Within ML-HSE06 on a learned potential's paths, O migration by the vacancy mechanism in Cu3O2 (Cmmm) (charge: -2, path: the easiest) is found to have a migration energy of 0.7 eV.

S diffusion via vacancies in orthorhombic CaNb2S6 (#62) (ion charge: -2, path: the easiest) was studied in ML-r2SCAN on a learned potential's paths, where its migration energy equals 0.7 eV.

Within ML-HSE06 on a learned potential's paths, Te_i diffusion in tetragonal MnAl2Te4 (#111) (path: the easiest) is found to have a migration energy of 0.4 eV.

Within ML-r2SCAN on a learned potential's paths, N diffusion via vacancies in orthorhombic phosphorus oxynitride (#63) (ion charge: 2, path: the easiest) is found to have a migration energy of 1.8 eV.

O diffusion via vacancies in orthorhombic Ba3Sn2O7 (#63) (ion charge: -2, path: the easiest) was studied in ML-HSE06 on a learned potential's paths, where its migration energy equals 0.6 eV.

Within ML-r2SCAN on a learned potential's paths, Ca migration by the vacancy mechanism in Ca2GeO4 (P21/c) (charge: 2, path: the easiest) is found to have a migration energy of 1.3 eV.

Within ML-r2SCAN+rVV10 on a learned potential's paths, In_i diffusion in cubic zinc indium selenide (#227) (ion charge: 2, path: the easiest) is found to have a migration energy of 0.8 eV.

Gd migration by the vacancy mechanism in GdCoO3 (Pnma) (charge: 3, path: the easiest) was studied in ML-HSE06 on a learned potential's paths, where its migration energy equals 3.6 eV.

Within ML-HSE06 on a learned potential's paths, Sn_i diffusion in triclinic MnSn8GeS10 (#2) (ion charge: 1, path: the easiest) is found to have a migration energy of 0.4 eV.

Ba migration by the interstitial mechanism in BaO3 (P-421m) (charge: 2, path: the easiest) was studied in ML-HSE06 on a learned potential's paths, where its migration energy equals 0.4 eV.

Sb_i diffusion in tetragonal YSc2Sb3 (#139) (path: the easiest) was studied in ML-r2SCAN+rVV10 on a learned potential's paths, where its migration energy equals 0.5 eV.

Within ML-r2SCAN on a learned potential's paths, N_i diffusion in orthorhombic Zr2ZnN (#71) (path: the easiest) is found to have a migration energy of 1.4 eV.

Within ML-r2SCAN+rVV10 on a learned potential's paths, Rb_i diffusion in orthorhombic Rb2AlZn (#63) (ion charge: 1, path: the easiest) is found to have a migration energy of 0.1 eV.

Ba migration by the vacancy mechanism in BaRu2Sb9 (P6/mmm) (path: the easiest) was studied in ML-r2SCAN on a learned potential's paths, where its migration energy equals 2.7 eV.

Within ML-r2SCAN+U on a learned potential's paths, As diffusion via vacancies in monoclinic Cu5VO6(AsO4) (#14) (ion charge: 2, path: the easiest) is found to have a migration energy of 2.0 eV.

Within ML-r2SCAN+rVV10 on a learned potential's paths, P_i diffusion in trigonal AlIn4Cu2P11 (#164) (path: the easiest) is found to have a migration energy of 0.9 eV.

Within ML-r2SCAN+rVV10 on a learned potential's paths, Te migration by the interstitial mechanism in Mg2HgTe3 (P312) (path: the easiest) is found to have a migration energy of 0.3 eV.

Within ML-r2SCAN+rVV10 on a learned potential's paths, Se_i diffusion in cubic zinc selenide (#216) (path: the easiest) is found to have a migration energy of 0.2 eV.

Within ML-r2SCAN on a learned potential's paths, K_i diffusion in tetragonal KGa2Ge (#129) (path: the easiest) is found to have a migration energy of 0.2 eV.

Within ML-HSE06 on a learned potential's paths, Mg_i diffusion in orthorhombic magnesium tetraboride (#62) (path: the easiest) is found to have a migration energy of 0.3 eV.

Fe diffusion via vacancies in tetragonal Fe5O3 (#140) (path: the easiest) was studied in ML-r2SCAN on a learned potential's paths, where its migration energy equals 0.7 eV.

Within ML-HSE06 on a learned potential's paths, H diffusion via vacancies in monoclinic AgHP2O6 (#15) (ion charge: 2, path: the easiest) is found to have a migration energy of 1.0 eV.

Within ML-HSE06 on a learned potential's paths, Co diffusion via vacancies in orthorhombic cobalt orthovanadate (#64) (ion charge: 2, path: the easiest) is found to have a migration energy of 1.0 eV.

Ga migration by the vacancy mechanism in TbGa2 (P6/mmm) (path: the easiest) was studied in ML-r2SCAN on a learned potential's paths, where its migration energy equals 0.5 eV.